Estimates, from a fitted model

Columns: ML-estimated bandgap [electron-volts]; ML-estimated formation enthalpy [eV/atom]
RbSr2P2F15, 10.18, -3.37
Sn0.25Ge0.75Se, 0.99, -0.33
SrMgSO, 4.21, -2.56
Nd0.01Eu0.99F2 (neodymium europium fluoride), 3.33, -4.13
Na0.7Li0.3InSe2, 2.52, -0.97
SrDy2ZnO5 (strontium dysprosium zinc oxide), 4.68, -3.28
Gd3Mg0.5Si0.85Ge0.15S7, 2.81, -1.88
TaMoO4, 1.09, -2.56
Si0.04Sn0.96Cl2, 3.80, -1.11
Zn0.2517Cd0.7552S0.945Sb0.049, 2.40, -0.78
Rb2V0.88Al0.12CuS4, 1.79, -1.11
K0.4Na1.6PtS3 (potassium sodium platinum sulfide), 1.61, -0.86
BaBe2P2 (barium beryllium phosphide), 1.17, -0.85
K3Mn10F4Cl21, 4.87, -1.85